Estimates, from a fitted model

# ML-estimated band-gap energy [eV]; ML-estimated formation enthalpy [eV/atom]; ML-estimated shear modulus [GPa]
Sr3Ta2NiO9 | 3.94 -3.08 82
CuYb(TiSe3)2 | 0.43 -1.24 25.1
orthorhombic AgAlGeS4 (Fdd2, No. 43) | 3.04 -0.73 19.6
Rb2ZnGe3Se8 | 2.27 -0.72 11.3
LaCrO1.5Se1.5 | 1.18 -2.37 46.8
Cs2SnBr3.81Cl2.19 | 3.46 -1.60 5.7
C9H11AlO2S0.3Se0.7 | 3.34 -0.24 5.2
LaPrSe3 | 1.55 -2.21 30.3
InP0.86Sb0.14 | 1.01 -0.31 31.3
Cs2Bi | 0.19 -0.55 5.9
PbZr0.63Ti0.37O3 | 3.65 -2.63 43.1
Ba2Cd3As4O15 | 3.73 -1.92 30.7
Mo0.2Hf0.8S2 | 1.20 -1.55 27.6
CaPr2Rh3O9 | 1.31 -2.28 74
TiH8Ga2OF6 | 5.39 -1.59 10.0
CeAgFO | 2.15 -2.87 36.4